Estimates for ideal, clean interfaces

| compound | theory | remark | W_sep [J m-2] |
|---|---|---|---|
| film of CsCl-type YAg(100) on cubic silicon(100) | ML-estimated r2SCAN+rVV10 | this method failed a lab check: work of separation | 2.71 |
| film of face-centered cubic palladium(100) on rhombohedral HgIn(10-14) | ML-estimated r2SCAN+rVV10 | - | 3.12 |
| film of orthorhombic hafnium disilicide (010) on cubic PdCu3(111) | ML-estimated r2SCAN+rVV10 | - | 3.42 |
| P42/mnm TaO2(100) on P21/c MoO2(10-1) | ML-estimated r2SCAN+rVV10 | - | 3.98 |
| film of face-centered cubic thorium(111) on cubic TbHg(100) | ML-estimated r2SCAN+rVV10 | - | 2.45 |
| Imma BaAg2(011) on I-42m Ag2BaGeS4(110) | ML-estimated r2SCAN+rVV10 | this method failed a lab check: work of separation | 1.3 |
| I41md TaP(103) on R-3m NaErS2(10-14) | ML-estimated r2SCAN+rVV10 | this method failed a lab check: work of separation | 0.61 |
| film of orthorhombic SrSn(111) on orthorhombic iridium monosilicide (101) | ML-estimated r2SCAN+rVV10 | - | 1.83 |
| film of hexagonal strontium(10-11) on hexagonal lanthanum(0001) | ML-estimated r2SCAN+rVV10 | - | 1.13 |
| P-3m1 Ti2O(01-11) on I4/m Nb5Se4(110) | ML-estimated r2SCAN+rVV10 | - | 1.98 |
| cerium(001) deposited on B-terminated ditantalum boride (001) | ML-estimated r2SCAN+rVV10 | this method has passed no lab check, and failed one on pairs that react | 3.48 |
| film of monoclinic tantalum triselenide (001) on cubic ScPt3(100) | ML-estimated r2SCAN+rVV10 | - | 1.95 |
| film of orthorhombic Fe3Al2Si4(010) on rhombohedral arsenic(0001) | ML-estimated r2SCAN+rVV10 | - | 1.83 |
| I-42m Cu2CdSnS4(001) on Fm-3m TbN(100) | ML-estimated r2SCAN+rVV10 | - | 1.04 |
| film of tetragonal TiGa3(001) on chalcopyrite CaGeN2(001) | ML-estimated r2SCAN+rVV10 | this method failed a lab check: work of separation | 2.64 |
| film of orthorhombic Y3Ge4(001) on cubic MgAu(100) | ML-estimated r2SCAN+rVV10 | - | 2.03 |
| Fm-3m NdS(100) on Pmc21 InGaN2(100) [wurtzite (11-20)] | ML-estimated r2SCAN+rVV10 | this method failed a lab check: work of separation | 2.22 |
| Pm-3m ScPt(110) on P-421c Pd4Se(100) | ML-estimated r2SCAN+rVV10 | - | 3.61 |
| Pnnm CrB4(100) on I41md NbAs(001) | ML-estimated r2SCAN+rVV10 | - | 5.3 |
| film of marcasite-type nickel diantimonide (010) on cubic titanium nitride (100) | ML-estimated r2SCAN+rVV10 | - | 0.95 |
| film of monoclinic Nb2Se(100) on cubic boron arsenide (110) | ML-estimated r2SCAN+rVV10 | this method failed a lab check: work of separation | 1.84 |
| film of cubic LuRh2(110) on half-Heusler YNiSb(110) | ML-estimated r2SCAN+rVV10 | this method failed a lab check: work of separation | 2.85 |
| film of bct indium(101) on cubic AuZn(100) | ML-estimated r2SCAN+rVV10 | - | 1.72 |
| film of tetragonal barium orthostannate (001) on rhombohedral Ba2NF(0001) | ML-estimated r2SCAN+rVV10 | - | 0.4 |